Machine-learning estimates, not calculations

{"formula": "diamond cubic Si", "sg": "Fd-3m", "case": "Se on Si's site next to interstitial Na", "xc": "ML-estimated HSE06", "binding energy (positive if they attract) (Se_Si(0) + Na_i(+1) + e⁻ → Se_Si–Na_i(0)) [eV]": 0.57}
{"formula": "TiO2", "sg": "I41/amd", "case": "vacancy-mediated Zn diffusion, anatase, on Ti's site, paired with a vacancy of Ti, charge -4", "xc": "surrogate r2SCAN", "rate-limiting migration barrier [eV]": 2.29}
{"formula": "rutile SnO2", "case": "As-on-O substitution adjacent to a vacancy on the O sublattice", "xc": "surrogate HSE06", "remark": "shallow levels aren't counted", "+5/+3 charge-state transition energy above the VBM [eV]": 0.75}
{"formula": "quartz-type GeO2", "case": "Ba at a site normally held by Ge adjacent to the Al_Ge substitutional defect", "xc": "surrogate HSE06", "binding energy for Al_Ge(0) + Ba_Ge(+1) → Al_Ge–Ba_Ge(+1) [eV]": 1.85}
{"formula": "hafnon, HfSiO4", "case": "germanium replacing a silicon atom next to antimony in place of one hafnium atom", "xc": "ML-HSE06", "charge-neutral pair binding energy [eV]": 0.1}
{"formula": "zinc-blende BAs", "case": "Be on B moving with a neighbouring V_B carrying total charge +2", "xc": "ML-predicted r2SCAN", "rate-limiting migration barrier [eV]": 3.07}
{"formula": "hexagonal GaN", "case": "interstitial Mn next to interstitial Ni", "xc": "estimated HSE06", "remark": "shallow levels aren't counted", "+1/0 level below the conduction band minimum [eV]": 0.84}
{"formula": "zinc-blende ZnS", "case": "Cl_S-La_Zn complex", "xc": "estimated HSE06", "binding energy (positive if they attract) (Cl_S(+1) + La_Zn(+1) + 2 e⁻ → Cl_S–La_Zn(0)) [eV]": 0.1}
{"formula": "Sc2O3", "sg": "Ia-3", "case": "-5 state of Li_Sc with a neighbouring V_Sc, bixbyite", "xc": "estimated HSE06", "diffusion barrier [eV]": 1.91}
{"formula": "wurtzite ZnO", "case": "complex of Mg in place of one Zn atom and an extra, interstitial Na atom", "xc": "ML-predicted HSE06", "binding energy (attraction positive) for Mg_Zn(0) + Na_i(+1) → Mg_Zn–Na_i(+1) [eV]": 0}
{"formula": "α-Al2O3", "case": "Ca at an Al site paired with interstitial F", "xc": "ML-HSE06", "binding energy for all-neutral constituents [eV]": 1.33}
{"formula": "cubic BN", "case": "Ta_B-V_B pair", "xc": "surrogate HSE06", "association energy for Ta_B(+2) + v_B(-2) → Ta_B–v_B(0) [eV]": 4.59}
{"formula": "3C-SiC", "case": "substitutional Ta on the C sublattice diffusing with a C vacancy [+1]", "xc": "ML-estimated HSE06", "long-range migration barrier [eV]": 6.26}
{"formula": "wurtzite AlN", "case": "substitutional W on the Al sublattice next to a vacant N site", "xc": "ML-estimated HSE06", "remark": "shallow levels aren't counted", "transition level for +3/+2 relative to the VBM [eV]": 1.56}
{"formula": "antiferrodistortive SrTiO3", "case": "substitutional fluorine on the oxygen sublattice next to substitutional indium on the titanium sublattice", "xc": "ML-predicted HSE06", "binding energy for F_O(+1) + In_Ti(-1) → F_O–In_Ti(0) [eV]": 0}
{"formula": "monoclinic HfO2", "case": "Se on O's site next to interstitial C", "xc": "ML-estimated HSE06", "remark": "shallow levels aren't counted", "transition level for +2/0 relative to the VBM [eV]": 2.96}
{"formula": "HfZrO4", "sg": "Pc", "case": "complex of Cd replacing a Zr atom and the Hf vacancy, an ordered alloy", "xc": "surrogate HSE06", "remark": "shallow levels aren't counted", "thermodynamic -1/-2 level above the valence band [eV]": 1.46}
{"formula": "orthorhombic Si2N2O", "case": "one N atom in place of a host O atom and a single Ta atom replacing Si side by side", "xc": "ML-HSE06", "binding energy for E_F pinned at mid-gap [eV]": 1.43}
{"formula": "diamond-cubic Ge", "case": "1NN complex of one Fe atom in an interstitial position with the Li_i defect", "xc": "ML-HSE06", "binding energy of the pair in charge state +2 [eV]": -0.11}
{"formula": "wurtzite BeO", "case": "Ba_Be substitution paired with Ta substituting for Be", "xc": "surrogate HSE06", "equilibrium binding energy at mid-gap [eV]": 0.49}
{"formula": "fluorite CaF2", "case": "1NN complex of a single N interstitial with the Si-on-Ca substitution", "xc": "ML-HSE06", "remark": "shallow levels aren't counted", "location of ε(+5/+4) above the valence band edge [eV]": 0.65}
{"formula": "rock-salt MgO", "case": "interstitial Sb in charge state +3", "xc": "ML-estimated HSE06", "migration barrier [eV]": 2.12}
{"formula": "cubic GaSb", "case": "Hf at a site normally held by Ga with Mg occupying one Ga site as its nearest neighbour", "xc": "ML-HSE06", "binding energy of the complex formed via Hf_Ga(+1) + Mg_Ga(-1) → Hf_Ga–Mg_Ga(0) [eV]": 0.25}
{"formula": "CuAu-I ordered InGaAs2", "case": "Sn replacing a Ga atom beside Re at a Ga site, an ordered alloy", "xc": "ML-estimated HSE06", "binding energy of the +1 complex [eV]": 0.04}